compound  space group  method  remark  result
amorphous Ge55Zr45 oxide  -  ML-r2SCAN+rVV10  a learned potential made the glass  elastic modulus 89 GPa
Rb2SnAs2 (121) surface  No. 72  ML-r2SCAN+rVV10  -  ionization potential (IP) 2.86 eV
CoRhO3  No. 148  ML-r2SCAN  -  B0 233 GPa
HfPt12Pb3  No. 123  ML-r2SCAN  -  ΔHf -0.37 eV/atom